Estimated by a model fitted to DFT

crystal	theory	remark	work of separation [J/m²]
film of ScB2(11-20) [P6/mmm] on HfO2(100) [Pca21]	ML-r²SCAN+rVV10	this method failed a lab check: work of separation	2
film of Hf(10-10) [P63/mmc] on LuPO4(110) [I41/amd]	ML-r²SCAN+rVV10	this method failed a lab check: work of separation	1.38
Immm CsS(101) on I41/amd TiO2(101)	ML-r²SCAN+rVV10	-	0.57
film of Ir(100) [Fm-3m] on ZrRu(110) [Pm-3m]	ML-r²SCAN+rVV10	-	5.89
film of ScB12(100) [Fm-3m] on ScSe(100) [Fm-3m]	ML-r²SCAN+rVV10	-	2.03
Fm-3m ScAs(100) on P-62m TaN(10-10)	ML-r²SCAN+rVV10	-	2.35
film of LaOF(101) [P4/nmm] on AlAs(111)A [F-43m]	ML-r²SCAN+rVV10	-	1.6
film of Rh(110) [Fm-3m] on PdCoO2(01-12) [R-3m]	ML-r²SCAN+rVV10	-	2.66
film of BaSnF6(01-12) [R-3] on SiO2(001) [P41212]	ML-r²SCAN+rVV10	-	1.94
film of Ag(110) [Fm-3m] on GaS(0001) [P63/mmc]	ML-r²SCAN+rVV10	this method failed a lab check: work of separation	0.6
film of Tm(0001) [P63/mmc] on Re(0001) [P63/mmc]	ML-r²SCAN+rVV10	-	3.96
film of PtCoO2(0001) [R-3m] on SrCaSn(001) [Pnma]	ML-r²SCAN+rVV10	this method failed a lab check: work of separation	3.95
film of CaTi2O4(010) [Cmcm] on Ru(10-10) [P63/mmc]	ML-r²SCAN+rVV10	-	2.9
film of ScAl3(111) [Pm-3m] on ScRh3(111) [Pm-3m]	ML-r²SCAN+rVV10	-	4.48
P213 ZrOS(110) on Fm-3m KBr(110)	ML-r²SCAN+rVV10	-	0.47
film of WC(10-11) [P-6m2] on BaAg5(0001) [P6/mmm]	ML-r²SCAN+rVV10	-	2.39
I4/mcm CuAl2(110) on P4/mmm TiAl(110)	ML-r²SCAN+rVV10	-	2.82
film of CuAl2(110) [I4/mcm] on Fe(110) [Im-3m]	ML-r²SCAN+rVV10	-	4.02
Ir(001)/GaN(11−20)	ML-r²SCAN+rVV10	this method failed its lab check	2.75
Pnma Sb2Se3(100) on I41/amd TiO2(112)	ML-r²SCAN+rVV10	-	0.26
Ti(0001) on WSi2(101) (molybdenum disilicide structure)	ML-r²SCAN+rVV10	this method has passed no lab check, and failed one on pairs that react	4.52
film of LaSeF(10-12) [P63/mmc] on LiI(111) [Fm-3m]	ML-r²SCAN+rVV10	-	0.84
film of NaHF2(11-20) [R-3m] on TaVO5(101) [Pnma]	ML-r²SCAN+rVV10	-	0.78
film of PtSn(10-11) [P63/mmc] on BaB2Se6(001) [Cmce]	ML-r²SCAN+rVV10	this method failed a lab check: work of separation	0.9
Pa-3 PdSb2(110) on Pm-3n Cr3Si(110)	ML-r²SCAN+rVV10	-	3.84
Fm-3m ScS(100) on F-43m CuCl(110)	ML-r²SCAN+rVV10	this method failed a lab check: work of separation	0.72
film of ZrN(100) [Fm-3m] on TiSe(10-10) [P63/mmc]	ML-r²SCAN+rVV10	-	0.93
CuZn(110)/Ta3N5(110)	ML-r²SCAN+rVV10	this method failed its lab check	1.19
film of AuSn(10-10) [P63/mmc] on LaLuO3(100) [Pnma]	ML-r²SCAN+rVV10	this method failed a lab check: work of separation	1.15
film of Zr5Ge3(10-10) [P63/mcm] on NaI(110) [Fm-3m]	ML-r²SCAN+rVV10	this method failed a lab check: work of separation	0.92
film of NbTe2(20-1) [C2/m] on Hf(0001) [P63/mmc]	ML-r²SCAN+rVV10	-	2.12
R-3m RbSmO2(10-14) on P-3m1 La2O2S(0001)	ML-r²SCAN+rVV10	-	0.84